All results below come from a machine-learned surrogate that estimates what the named method would give; none is a calculation or measurement. Some random noise has been added.

The surrogate DFT (r2SCAN) prediction for the bulk-to-interface transfer energy (dopant energy at the best interface site minus that in the semiconductor) of the vanadium interstitial at the junction of SiO2 and Ge (100) (remark: an idealized interface; a learned potential made the glass) is about -2.7 eV.
Modelling copper at an interstitial site at the Si (100) face beneath a layer of Ti3Au (remark: an idealized interface) with surrogate DFT (r2SCAN), one finds that the segregation energy per dopant atom is -1.6 eV.
For fluorine at an interstitial site at the Si (110) face beneath a layer of RhSi (remark: an idealized interface), the surrogate DFT (r2SCAN) segregation energy per atom (most stable interface position minus a position inside the semiconductor) is -1.8 eV.
Our surrogate DFT (r2SCAN) estimate of the dopant segregation energy (best interface site relative to the semiconductor interior, negative if the interface is preferred) for an extra tungsten atom between lattice sites placed at the Ni3Sb-on-Si (111) interface (remark: an idealized interface) is -2.85 eV.
The surrogate DFT (r2SCAN) value of the interface segregation energy (lowest-energy interface site minus semiconductor bulk site) for a single hydrogen interstitial at the interface that SiGe (100) forms with CoSi (remark: an idealized interface) is -1.50 eV.
What does surrogate DFT (r2SCAN) give for the segregation energy (dopant energy at the best interface site minus that inside the semiconductor) of the hafnium interstitial at the buried interface of ScIr2-covered SiGe (110) (remark: an idealized interface)? about -2.98 eV.
Evaluating the segregation energy for an extra vanadium atom between lattice sites at the interface of SiGe (100) with an overlayer of Ca (remark: an idealized interface) with surrogate DFT (r2SCAN) gives about -1.2 eV.
The surrogate DFT (r2SCAN) data give the interface segregation energy for a single iron interstitial at an interface site in the Pd5In3/Si (111) stack (remark: an idealized interface) as -1.4 eV.
The interface segregation energy for interstitial palladium located at the Ge (110)/Hf5Si3 (Mn5Si3 type) boundary (remark: an idealized interface), according to surrogate DFT (r2SCAN), is -2.0 eV.
